Ag₂Al₂Sn (P6₃/mmc); ML-DFT-r2SCAN; intraband plasma frequency 6.54 eV
Ti₃VS₄ (P-6m2); ML-r²SCAN, from the Fermi surface; average plasma frequency 2.34 eV
ZrSc₇Zn₄Sn₄ (Pmmn); ML-DFT-r2SCAN; Drude plasma frequency calculated with r2SCAN 2.23 eV
Mn₃FeIrPd₃ (P4mm); ML-DFT-r2SCAN; intraband plasma frequency 3.40 eV
La₁₆GeAs₁₀Se (P4); ML-r²SCAN+rVV10; intraband plasma frequency 2.33 eV
Fe3PtP4 (Pm); ML-DFT-r2SCAN; intraband plasma frequency 2.33 eV
Nb₂AlC (P6₃/mmc); ML-DFT-r2SCAN; intraband plasma frequency 4.68 eV
Co₃Ni₄Pt₁₇ (Cmmm); ML-DFT-r2SCAN; intraband plasma frequency 4.83 eV
Hf₂Fe₃ (P-1); ML-DFT-r2SCAN; intraband plasma frequency 2.53 eV
IrPd2Ga8 (C2/m); ML-DFT-r2SCAN; intraband plasma frequency 4.71 eV
Ni8Zn (Immm); ML-r²SCAN+rVV10; intraband plasma frequency 5.76 eV
ZrPt2B2C (Pm); ML-r²SCAN, from the Fermi surface; average plasma frequency 4.65 eV
LaScCo₄RuPt (F-43m); ML-DFT-r2SCAN; intraband plasma frequency 2.82 eV
Hf₄AgP (P4/mcc); ML-DFT-r2SCAN; intraband plasma frequency 2.98 eV
Sc₆MoBi₂ (P-62m); ML-DFT-r2SCAN; intraband plasma frequency 1.10 eV
Nb₂Ru₃Pt (P6₃/mmc); ML-DFT-r2SCAN; intraband plasma frequency 3.39 eV
TbRhSb (P6₃/mmc); ML-DFT-r2SCAN; intraband plasma frequency 4.57 eV
YIn₄Sn₃AsPd (P6₃/mmc); ML-DFT-r2SCAN; intraband plasma frequency 4.16 eV
MgNiSn (P4/nmm); ML-DFT-r2SCAN; intraband plasma frequency 5.69 eV
Cu₄Au₄Al₃ (I4/mmm); ML-DFT-r2SCAN; intraband plasma frequency 6.96 eV
Hf2TaMn3 (P-3m1); ML-DFT-r2SCAN; intraband plasma frequency 4.08 eV
CaAgZn5 (Pnma); ML-DFT-r2SCAN; intraband plasma frequency 3.99 eV
CaZnGe2 (P21/m); ML-DFT-r2SCAN; intraband plasma frequency 3.68 eV
Lu₃Pt₂Ga₉ (Immm); ML-DFT-r2SCAN; intraband plasma frequency 3.71 eV